About these data: all values are estimated by a machine-learned model of the named method and are neither calculated nor measured. Some random noise has been added.

The ML-hybrid DFT (HSE06) pair binding energy (neutral pair from neutral constituents, positive if bound) for Y on Ge's site next to interstitial O in diamond-cubic Ge (Fd-3m) is 1.3 eV.
The interstitial trapping energy (energy before capture minus energy after, neutral charge states throughout) that ML-hybrid DFT (HSE06) assigns to a vacancy decorated with one Sn on adjacent substitutional sites in diamond cubic Si (Fd-3m) after capturing an interstitial nickel atom is about 2.7 eV.
The ML-hybrid DFT (HSE06) number for the binding energy for neutral pair from neutral constituents (energy cost of separating the pair) of Al on Si's site next to Ga on Si's site in diamond cubic Si (Fd-3m) is about 0.2 eV.
The short answer is that the ML-hybrid DFT (HSE06) neutral-interstitial binding energy for germanium containing an interstitial copper atom attached to a vacancy with one Zn on neighbouring lattice sites is 3.0 eV.
Checked the ML-hybrid DFT (HSE06) binding energy E_b (neutral pair from neutral constituents, positive if bound) for Ba incorporated on the Si sublattice adjacent to Cu at an interstitial site in zinc-blende SiGe (ordered alloy phase) and got 2.4 eV.
With ML-hybrid DFT (HSE06), the binding energy (positive if they attract) (between neutral defects) for the In_Si-Au_Si associate in zinc-blende SiGe (F-43m, no. 216, long-range-ordered alloy) is 0.56 eV.
The ML-hybrid DFT (HSE06) prediction for the pair binding energy (neutral pair from neutral constituents, energy released on pairing) of Pd on Ge's site next to Sr on Ge's site in zinc-blende SiGe (F-43m, an ordered alloy) is about 1.1 eV.
The entry for a vanadium interstitial adjacent to a tantalum interstitial in zinc blende SiGe (atomically ordered alloy) records the ML-hybrid DFT (HSE06) binding energy (energy released on pairing) for neutral pair from neutral constituents as 0.87 eV.
Evaluating the total cluster binding energy for a vacant site bordered by two C and one As in substitutional positions in diamond-cubic germanium (Fd3̄m) (remark: all defects neutral) with ML-hybrid DFT (HSE06) gives 2.2 eV.
